Predictions of a model fitted to DFT (not simulated directly).

We ran ML-r2SCAN meta-GGA on the SrAu2Ge2(102) surface [P4/nmm] and found that its work function is 3.87 eV.
We ran ML-r²SCAN+rVV10 on P10H10O4 [P21/c] and found that its valence-band hole effective mass is 2.37 m_0.
When ordered Ta0.5Nb1.5Ir5Rh5 [C2/c] is calculated with ML-r2SCAN meta-GGA, the intraband plasma frequency is 4.30 eV.
When the V_Cu defect in Cs2CuNbTe4 [Fddd] is calculated with ML-r²SCAN with HSE06 band edges (remark: further charges may be stable), the charge-state transition level (0/-1) referenced to the VBM is 0.30 eV.
When a film of hexagonal GaN(10-10) on LuVO4(110) is calculated with ML-r²SCAN+rVV10 (remark: this method failed a lab check), the interfacial work of separation is 1.12 J m-2.
We ran ML-r²SCAN with hybrid band edges on an amorphous Ti0.8Sc0.2O1.63N0.18/4H-SiC stack (remark: a learned potential made the glass; this method failed a lab check) and found that its electron barrier from the semiconductor into the insulator is -0.57 eV.
We ran ML-r2SCAN meta-GGA on the barium hexaboride(111) surface [Pm-3m] and found that its r2SCAN-calculated fluorine adsorption energy ΔE_F is -2.07 eV.
We ran ML-r2SCAN meta-GGA on MgRh2B2N [I4/mmm] and found that its predicted electronic band gap is 0.00 eV.
We ran ML-r²SCAN+rVV10 on BiCdInCl6 [P-31c] and found that its formation enthalpy is -1.21 eV atom⁻¹.
When the dilute limit of W doping in tantalum [Im-3m] is calculated with ML-r2SCAN meta-GGA, the enthalpy of solution from the pure element is -0.17 eV.
We ran ML-r2SCAN meta-GGA on the Th6Ru4WO8(101) surface [I4/mmm] and found that its work function is 3.02 eV.
When (BH3NH3)2HgBr4 [Cmce] is calculated with ML-HSE06+D3, the predicted electronic band gap is 3.38 eV.
When rubidium tetrachlorozincate [Pnma] is calculated with ML-r²SCAN and r²SCAN+rVV10, the static k value is 6.51.
When β-Al1.5Ga0.5O3/β-Al1.25Ga0.75O3 on β-Al0.75Ga1.25O3(001) is calculated with an ML model of a dielectric-dependent hybrid+SOC (remark: this method failed a lab check), the hole barrier from the first layer into the second layer is -0.09 eV.
When Y2AgAu4Zn3 [P-4m2] is calculated with ML-r2SCAN meta-GGA, the intraband plasma frequency is 5.19 eV.
We ran ML-HSE06+SOC on the Ge/GaAs0.4375P0.5625 heterojunction, strained to Zn0.1875Mg0.8125S (110) (remark: this method failed a lab check) and found that its electron barrier from the first layer into the second layer is 0.29 eV.